These calculated values have been blurred a little, so none is exact.

Based on approximate HSE06, the conduction band lineup (GaAs measured from Ge) for the GaAs-on-Ge(001) heterojunction is estimated at -0.04 eV.
For the interface of Ge on Si(110), approximate HSE06 gives the conduction band lineup (Ge measured from Si) as about 0.04 eV.
Using approximate HSE06, we find that the conduction band lineup (Ge measured from Si) for the Ge-on-Si(110) heterointerface is 0.09 eV.
The approximate HSE06 data give the conduction band lineup (Si₀.₅Ge₀.₅ measured from Si) for the Si₀.₅Ge₀.₅-on-Si(111) heterojunction (remark: the alloy is an ordered stand-in) as about 0.17 eV.
Turning to the interface of Al0.5Ga0.5As on GaAs(001), the approximate r2SCAN conduction band lineup (Al₀.₅Ga₀.₅As measured from GaAs) amounts to about 0.18 eV.
Within the approximate HSE06 approximation, the conduction band lineup (In₀.₅Ga₀.₅P measured from GaAs) for the interface of In0.5Ga0.5P on GaAs(001) takes the value 0.24 eV.
Within approximate r2SCAN, the conduction band lineup (Al₀.₂₅Ga₀.₇₅As measured from GaAs) for the Al₀.₂₅Ga₀.₇₅As/GaAs(001) interface comes to 0.2 eV.
